Machine-learning estimates, not calculations

We ran estimated r2SCAN+rVV10 on Cu6Sn5(100)/La2SiO5(10-1) (remark: this method failed a lab check: work of separation) and found that its separation work is 0.82 J/m2.
When Ti2AlN(0001)/TiTe2(0001) is calculated with estimated r2SCAN+rVV10, the separation work is 2.25 J/m2.
We ran estimated r2SCAN+rVV10 on HfSiS(001)/Ti3Se4(11-20) and found that its separation work is 0.44 J/m2.
When P-3m1 MgO2H2(0001) on I4/mmm Rb2HgO2(001) is calculated with estimated r2SCAN+rVV10, the separation work is 0.34 J/m2.
When R-3m GaGeTe(0001) on Fdd2 Ag2O3(110) is calculated with estimated r2SCAN+rVV10, the separation work is 1.24 J/m2.
When P-62m CaP(10-10) on Pm-3m SrTiO3(110) is calculated with estimated r2SCAN+rVV10, the separation work is 1.41 J/m2.
We ran estimated r2SCAN+rVV10 on WSi2(001)/NaTlO2(10-14) (remark: this method failed a lab check: work of separation) and found that its separation work is 3.58 J/m2.
We ran estimated r2SCAN+rVV10 on Ir(111)/FeAl6(001) and found that its separation work is 5.22 J/m2.
When CrB4(001)/CoSn(20-21) is calculated with estimated r2SCAN+rVV10, the separation work is 3.19 J/m2.
We ran estimated r2SCAN+rVV10 on TiO(201)/LaSF(001) (remark: this method failed a lab check: work of separation) and found that its separation work is 1.54 J/m2.
When NiSb2(010)/tetragonal BaTiO3(100) is calculated with estimated r2SCAN+rVV10 (remark: this method failed a lab check: work of separation), the separation work is 0.68 J/m2.
When PdCoO2(0001)/CaPtF6(11-20) is calculated with estimated r2SCAN+rVV10 (remark: this method failed a lab check: work of separation), the separation work is 1.49 J/m2.
We ran estimated r2SCAN+rVV10 on YAg(110)/β-W(110) and found that its separation work is 3.46 J/m2.
When Ni3C(01-12)/Mo(111) is calculated with estimated r2SCAN+rVV10, the separation work is 4.76 J/m2.
We ran estimated r2SCAN+rVV10 on P6322 Ni3N(0001) on P63mc BeO(10-10) (remark: this method failed a lab check: work of separation) and found that its separation work is 1.68 J/m2.
We ran estimated r2SCAN+rVV10 on Ta2C(01-11)/LiI(100) (remark: this method failed a lab check: work of separation) and found that its separation work is 0.62 J/m2.
We ran estimated r2SCAN+rVV10 on TiAlN2(110) [rock salt (100)]/MnAl(001) and found that its separation work is 2.28 J/m2.
When a film of Pb(001) on rock salt-structured LiF(001) is calculated with estimated r2SCAN+rVV10 (remark: this method failed a lab check: a work of adhesion's change between two substrates), the ideal work of separation (W_sep) is 0.23 J/m2.
When LaCd(110)/V2AlC(0001) is calculated with estimated r2SCAN+rVV10, the separation work is 2.94 J/m2.
We ran estimated r2SCAN+rVV10 on Fm-3m Co(111) on P63/mmc WB2(0001) and found that its separation work is 5.38 J/m2.
When Ti(0001)/MnO2(101) is calculated with estimated r2SCAN+rVV10 (remark: this method failed a lab check: work of separation), the separation work is 6.98 J/m2.
When LaSb(100)/ZnSnO3(11-20) is calculated with estimated r2SCAN+rVV10 (remark: this method failed a lab check: work of separation), the separation work is 1.7 J/m2.
When WB2(0001)/NdZn(110) is calculated with estimated r2SCAN+rVV10, the separation work is 3.39 J/m2.
We ran estimated r2SCAN+rVV10 on TiAl(101)/Cr3C2(001) and found that its separation work is 4.32 J/m2.
We ran estimated r2SCAN+rVV10 on SrHg(110)/TlCl(100) (remark: this method failed a lab check: work of separation) and found that its separation work is 0.89 J/m2.
We ran estimated r2SCAN+rVV10 on Cmcm SrSn(010) on P-6m2 LiPd(10-11) and found that its separation work is 1.2 J/m2.
We ran estimated r2SCAN+rVV10 on Ba3SnO(100)/cubic C(100) (remark: this method failed a lab check: work of separation) and found that its separation work is 2.64 J/m2.
We ran estimated r2SCAN+rVV10 on Ru(0001)/GdNbO4(010) (remark: this method failed a lab check: work of separation) and found that its separation work is 1.13 J/m2.
We ran estimated r2SCAN+rVV10 on Y3Ge5(001)/cubic CdS(110) (remark: this method failed a lab check: work of separation) and found that its separation work is 0.75 J/m2.
We ran estimated r2SCAN+rVV10 on ScB2(0001)/RuB2(110) and found that its separation work is 4.72 J/m2.
When YNi2(111)/LiPb(10-11) is calculated with estimated r2SCAN+rVV10, the separation work is 2.08 J/m2.
When FePt(001)/LaScO3(100) is calculated with estimated r2SCAN+rVV10 (remark: this method failed a lab check: work of separation), the separation work is 1.9 J/m2.